Estimates for ideal, clean interfaces

P42/mnm CrO2(110) on P-62m NaO(10-10); ML-r2SCAN+rVV10 (remark: this method failed a lab check: work of separation); work of separation W_sep: 2 J/m2